These calculated values have been blurred a little, so none is exact.

As for diffusion of Ag-site Si via Ag vacancies in fcc Ag (Fm3̄m), the E_form(vacancy) with approximate r2SCAN comes out at 1.52 eV.
Evaluating the valence-band edge of Ba₃As₁₄ above that of GeS for a Ba₃As₁₄ (001)/GeS (100) junction with approximate r2SCAN+rVV10 with HSE06 band edges gives about -0.71 eV.
If you need the unrelaxed work of separation for a film of largely disordered Be₃Ti on a-Al₂O₃, with 7 O/nm² at the interface (remark: a learned potential made the glass), approximate r2SCAN gives 3.38 J/m2.
Estimated ideal work of separation (W_sep) for YSi (010) on BeS (110) (remark: this method failed a lab check: work of separation) (approximate r2SCAN+rVV10): about 0.7 J/m2.
The short answer is that the approximate r2SCAN E_form(vacancy) for diffusion of Mo-site Mn via Mo vacancies in bcc Mo (Im3̄m) is about 3.05 eV.
Approximate r2SCAN puts the transition level ε(2+/0) measured from the VBM for a defect pair of Sn substituting for Ga and F substituting for O in InGaZnO₄ (P2/m, an ordered alloy) at 1.89 eV.
Approximate r2SCAN | F on O's site next to Ga on Al's site in alpha-Al2O3 (R-3c) | lowest energy found at a separation of 3.22 Å relative to the nearest-neighbor pair (charge state +1) | 0.38 eV
Applied to a defect pair of Si substituting for Ge and Si substituting for Ge in argutite (GeO₂), approximate r2SCAN gives the association energy (Si_Ge⁰ + Si_Ge⁰ ⇌ (Si_Ge–Si_Ge)⁰, positive = bound) as about 0.09 eV.
For the transition level ε(2+/0) measured from the VBM for Cl on O's site next to interstitial H in monoclinic ZrO2 (P21/c), the approximate r2SCAN value is 3.08 eV.
